ML estimates for real and hypothetical materials (not calculations):

Hf₂Mn₃Si₁₂Mo₉ [Pmmm] / ML-PBEsol / bulk modulus 225 GPa
Bi [R-3m], dilute Ga solute / ML-r2SCAN+rVV10 / heat of solution from its element 0.59 eV
Pd₂CuCl [Fm-3m] / ML-r2SCAN / bulk modulus 88 GPa
a-BYO₃ gate dielectric on Ge / ML-r2SCAN with hybrid band edges (remark: a learned potential made the glass; this method failed a lab check) / electron barrier 3.43 eV
Sr₆Li₃GeAs₃O₁₇ [C2], substitutional Cl on the O site, at the chemical potential limit most favorable to the defect / ML-r2SCAN with HSE06 band edges (remark: further charges may be stable) / formation energy with Fermi level in mid gap 2.04 eV
amorphous aluminum scandium titanium oxide (Al₀.₇Sc₀.₂₅Ti₀.₀₅O₁.₅₂₅) / an ML model of a learned potential / density 3.20 g/cm³
Sr2NiFe [Fm-3m] / ML-PBEsol / energy of formation 0.24 eV per atom
Ti₂VCN₂(001) slab [I4/mmm] / ML-r2SCAN / surface energy 1.40 J/m²
a-SiMgON (31.9 at.% Si, 11.2 at.% Mg, 20.5 at.% O and 36.4 at.% N) / ML-r2SCAN+rVV10 (remark: a learned potential made the glass) / Young's modulus 176 GPa
HfTa₃C₄ [Cmmm] / ML-r2SCAN (remark: without LO-TO splitting) / top optical phonon 701 cm⁻¹
CoTaO₄ [P6₃/mcm] / ML-r2SCAN+U, with HSE06's ε∞ / static permittivity 22.1
C10H28Cl4As4Si [P-1] / ML-r2SCAN+rVV10 / hole mass 9.4 m_e